Machine-learning estimates for materials that may not exist (not first-principles results)

Q: What does ML-r2SCAN+rVV10 with HSE06 band edges give for P4mm BaTiO3(100) on R-3 Ba2BiSbO6(01-12)?
A: The valence band offset of the film with respect to the substrate is -1.57 eV.

Task: estimate the ML-DFT-r2SCAN result for RhCu₂ [Cm, #8].
Answer: plasma energy 4.43 eV